Estimates, from a fitted model

Each compound, then its ML-estimated bandgap [eV]
Zn0.99Ga0.01As0.01S0.99: 3.53
ZnFe2S4: 0.71
Sr2NiSb0.1Mo0.9O6: 2.11
VCoSiS2O8: 2.81
NbCuBiO6: 1.83
Ag3SF0.07I0.93: 0.98
Sr2ZnAs2: 1.30
InCu3O3: 1.71
Cs2PtI2Br4: 1.52
Fe2BSb3O12: 2.62
CeZn3As3: 0.33
TlZnSbSe3: 1.42
Cs2TeCl5.95Br0.05 (space group Fm-3m): 2.82
Mg3Rb2Se4: 3.55
Nb1.85Ta0.15Cu3O8: 2.48
Mg0.01Pd0.99Cl2: 1.92
YIn0.75Dy0.25Ge2O7: 4.74
Ge0.001OBi0.999: 1.15
GaSb0.23As0.77: 0.93
tetragonal Ba0.95Eu0.05CuTeF (space group P4/nmm): 2.12
Na2PtWBr6O20: 2.78
Mo2NiO5: 1.57
Ba1.293Sr0.431H2.447Cl: 3.31
Hf0.68Ti1.32O4: 3.39
V0.5Nb1.5O5: 2.68
In0.44Ga1.56HgSe4: 1.87
CsHgCl0.8Br2.2: 2.83
K2SiSe3: 2.75
La1.2Sr2.55Ba0.15RuO7.31: 1.53
Ga0.878Al0.122As0.04Sb0.96: 0.84
Tl4Gd4Cs2S9: 2.38
La2GeBr2: 0.52